The ML-estimated hardness of BGaW at room temperature is 10.5 GPa.
The ML-estimated θ_D of Ga5IrPd at room temperature is 312 kelvin.